Rough figures, taken from calculations and perturbed at random.

Here the electron barrier from the lower sheet into the upper for 1L-In2Se3-tet/1L-SnSb2Te4 is given by approximate r2SCAN+rVV10 with HSE06 band edges as 0.16 eV.
For the hole barrier from the lower sheet into the upper of CdI2 on GaSe (remark: this method failed a lab check: barrier for holes), approximate r2SCAN+rVV10 with HSE06 band edges yields 0.62 eV.
The approximate r2SCAN meta-GGA value of the migration barrier (in all three dimensions) for the indium–vacancy pair moving on the silver sublattice in fcc Ag is 0.27 eV.
In approximate HSE06 hybrid DFT, the migration barrier (in all three dimensions) associated with migration of the sulfur interstitial in diamond-cubic C (q = 0) is about 3.4 eV.
The approximate r2SCAN (Ansatz, on VASP's structure) segregation energy from the bulk for B for Si in plane 1 (site 5, with 1 Ti and 4 Si as neighbours) at a contact of amorphous Ti0.50Si0.50 on Si, wide sample 6 is about -0.7 eV.
[approximate r2SCAN+rVV10 with HSE06 band edges] The hole barrier from the lower sheet into the upper for 1L-W0.25Mo0.75Se2/1L-ZrSSe (remark: this method failed a lab check: barrier for holes) is -0.57 eV.
In the case of Na migration by the vacancy mechanism in BeO (P63mc, wurtzite, on Be's site, paired with a vacancy of Be, charge -3) (remark: The guest and the vacancy have formal charges of one sign, so they may repel, and be kept together only by the definition), the upper bound on the migration barrier (in all three dimensions) from approximate r2SCAN meta-GGA is about 2.23 eV.
